These calculated values have been blurred a little, so none is exact.

Property: conduction-band edge of the top layer above that of the bottom layer; system: the 2D heterostructure GeH/MgPSe3; approximate r²SCAN+rVV10 with HSE06 band edges value: about 0.7 eV.
For the Ga-Na pair (Ga_{Si}–Na_{i}) in alpha-quartz silica (P3221), the approximate HSE E_bind (Ga_{Si}[0] + Na_{i}[+] → (Ga_{Si}-Na_{i})[+], energy released on pairing) is 0.04 eV.
The transition level ε(−/+) measured from the VBM that approximate HSE assigns to the Zr-K pair (Zr_{Si}–K_{i}) in alpha-quartz silica (remark: the host may rearrange around Zr_Si–K_i(-1); Zr_Si–K_i(-1) may not be converged) is 5.97 eV.
Within the approximate HSE approximation, the E_bind (neutral defects, energy released on pairing) for the Ga-vacancy pair (Ga_{Sn}–V_{O}) in tetragonal tin monoxide takes the value about 0.7 eV.
The table lists the approximate HSE E_bind (neutral defects, energy released on pairing) for the Sc-Si pair (Sc_{Hf}–Si_{Hf}) in monoclinic hafnium oxide as 0.90 eV.
If approximate r²SCAN is used for the Mg-vacancy pair (Mg_{Zn}–V_{O}) in wurtzite zinc oxide (P63mc), the resulting lowest total energy found for defects 3.79 Å apart minus that of the nearest pair in the +2 charge state is about -0.18 eV.
Question: For PtSSe on ZrSeS (remark: this method failed a lab check: barrier for holes), what is the valence-band edge of the bottom layer above that of the top layer in approximate r²SCAN+rVV10 with HSE06 band edges? Answer: about -0.37 eV.
[approximate HSE06 + spin-orbit coupling] The conduction-band edge of the second layer above that of the first layer for the AlAs0.1875Sb0.8125/In0.8125Ga0.1875As interface, coherently strained to (001)-oriented InAs is -1.17 eV.
This section concerns vanadium hopping between interstitial positions in hafnium oxide (HfO2) (P21/c, monoclinic, +2 charge state, unpaired electrons: 3), whose E_m along [1 0 1] in approximate r²SCAN is 2.45 eV.
The approximate HSE result for the E_bind (E_F = E_v + E_g/2, energy released on pairing) of the N-Y pair (N_{O}–Y_{Ti}) in anatase (titanium dioxide) (remark: N_O–Y_Ti(+4) has rearranged away from the named sites; N_O–Y_Ti(+4) may not be converged; the host may rearrange around N_O–Y_Ti(+4)) is 0.25 eV.
As for the Hg0.6875Cd0.3125S0.0625Se0.9375/Zn0.25Cd0.75Se0.875Te0.125 interface, coherently strained to (001)-oriented CdSe0.6875Te0.3125, the valence-band edge of the first layer above that of the second layer with approximate HSE06 + spin-orbit coupling comes out at 0.2 eV.
